Please note that all values here are machine-learned estimates of the indicated method's results, not actual calculations or measurements. Some random noise has been added.

Density functional theory with estimated HSE06 puts the association energy (neutral pair from neutral constituents, energy cost of separating the pair) for the sulfur–silver complex (S_O–Agᵢ) in B1 magnesium monoxide at 0.6 eV.
Question: For the Li–Zn complex (Li_Ga–Zn_Ga) in GaSb-I, what is the Eb (energy cost of separating the pair) for neutral defects in estimated HSE06? Answer: 0.5 eV.
The estimated HSE06 functional places the pair binding energy (positive means attraction) for neutral defects for Na in an interstitial position adjacent to S in an interstitial position in h-boron nitride at 4.0 eV.
Checked the estimated HSE06 binding energy (positive if they attract) (between neutral defects) for N on O's site next to interstitial vanadium in tetragonal SrTiO3 (I4/mcm) and got 3.5 eV.
With the estimated HSE06 functional, the E_b (isolated defects minus complex) for neutral pair from neutral constituents for Be on Ti's site next to interstitial Cu in tetragonal SrTiO3 (I4/mcm) works out to 4.4 eV.
Within estimated HSE06, the binding energy (positive if they attract) (between neutral defects) for Au$_{In}$–Re$_{Ga}$ in CuAu-I ordered InGaAs$_{2}$ (alloy in an ordered configuration) comes to 0.3 eV.
Note on a silicon atom occupying an antimony lattice site neighboring a chlorine atom occupying an antimony lattice site (Si_Sb–Cl_Sb) in gallium antimonide (GaSb): E_bind (positive if bound) for neutral defects with estimated HSE06 is about 0.8 eV.
At the estimated HSE06 level, the pairing energy for neutral pair from neutral constituents (positive = bound) for the Co interstitial paired with the Li interstitial in zinc-blende aluminum arsenide is 0.5 eV.
Based on estimated HSE06, the binding energy for neutral defects (> 0 is attractive) for the (V_Sn–Ni_Sn) defect complex in rutile SnO2 (P42/mnm) is estimated at about 0.19 eV.
For a system consisting of an interstitial nitrogen atom next to an interstitial silver atom in rhombohedral LaAlO₃, the estimated HSE06 binding energy (neutral pair from neutral constituents, positive = bound) is 4.14 eV.
Estimated HSE06 binding energy E_b (neutral defects, positive means attraction) for Br on Te's site next to interstitial Na in zinc-blende CdTe (F-43m): 0.53 eV.
Here the binding energy (positive if they attract) (between neutral defects) for sulfur replacing oxygen neighboring selenium replacing oxygen in baddeleyite (ZrO2) is given by estimated HSE06 as 0.01 eV.
Property: Eb (positive if bound) for neutral pair from neutral constituents; system: the As_O–Sc_i center in rutile tin dioxide (P42/mnm); estimated HSE06 value: 1.96 eV.
The estimated HSE06 E_bind (positive if bound) for neutral defects for P on Te's site next to interstitial Al in zinc-blende CdTe (F-43m) is about 2.0 eV.
With the estimated HSE06 functional, the complex binding energy for neutral pair from neutral constituents (energy cost of separating the pair) for the Ba_Ti–C_i complex in anatase titania (I41/amd) works out to 2.6 eV.
The complex binding energy (positive means attraction) for neutral pair from neutral constituents for the Mo–Pd complex (Mo_Hf–Pd_i) in ferroelectric orthorhombic hafnium(IV) oxide, according to estimated HSE06, is 5.0 eV.
The binding energy (positive if they attract) (between neutral defects) for a vacancy–boron defect pair (V_In–B_i) in InGaZnO4 (P2/m, chemically ordered alloy), according to estimated HSE06, is about 6.80 eV.
